Compound  Theory  Remark  Electron barrier height [eV]
ZrB2(0001) (P6/mmm)/ZrS3(001) (P2_1/m)  ML-r2SCAN+rVV10 with HSE06 band edges  this method failed a lab check  -0.04
YB6(111) (Pm-3m)/Al2O3(100) (C2/m)  ML-r2SCAN+rVV10 with HSE06 band edges  this method failed a lab check  2.12
Pt(110) (Fm-3m)/PdSe(001) (P4_2/mbc)  ML-r2SCAN+rVV10 with HSE06 band edges  this method failed a lab check  0.17
ZrTe3(001) (P2_1/m)/Ge(110) (Fd-3m)  ML-r2SCAN+rVV10 with HSE06 band edges  this method failed a lab check  0.74
BaPd(010) (Cmcm)/CaPdF6(01-12) (R-3)  ML-r2SCAN+rVV10 with HSE06 band edges  this method failed a lab check  0.84
MnAl(001) (P4/mmm)/Ca4Sb2O(001) (I4/mmm)  ML-r2SCAN+rVV10 with HSE06 band edges  this method failed a lab check  0.16
Ir2P(100) (Fm-3m)/TlBiS2(0001) (R-3m)  ML-r2SCAN+rVV10 with HSE06 band edges  this method failed a lab check  -0.39
TaN(11-20) (P-62m)/Bi2Se3(0001) (R-3m)  ML-r2SCAN+rVV10 with HSE06 band edges  this method failed a lab check  -0.09
V3Sn(110) (Pm-3n)/GdTaO4(001) (P2/c)  ML-r2SCAN+rVV10 with HSE06 band edges  this method failed a lab check; 4f levels left out  1.27
YZn(111) (Pm-3m)/Sr3P2O8(01-12) (R-3m)  ML-r2SCAN+rVV10 with HSE06 band edges  this method failed a lab check  2.11
Co(10-10) (P6_3/mmc)/AgAlTe2(110) (I-42d), lattice match 3  ML-r2SCAN+rVV10 with HSE06 band edges  this method failed a lab check  0.97
MgAg(110) (Pm-3m)/SrHfO3(001) (Pnma)  ML-r2SCAN+rVV10 with HSE06 band edges  this method failed a lab check  1.42
Nb5B6(010) (Cmmm)/InGaP2(100) (P-4m2) [zincblende (110)]  ML-r2SCAN+rVV10 with HSE06 band edges  this method failed a lab check  0.97
P4/mmm NbRu(101) on P-1 HfZrO4(001) [baddeleyite (001)]  ML-r2SCAN+rVV10 with HSE06 band edges  this method failed a lab check  1.17
Co2MnGe(100) (Fm-3m)/LaOF(001) (P4/nmm)  ML-r2SCAN+rVV10 with HSE06 band edges  this method failed a lab check  2.96
Pt(111) (Fm-3m)/InN(10-10) (P6_3mc)  ML-r2SCAN+rVV10 with HSE06 band edges  this method failed a lab check  -0.42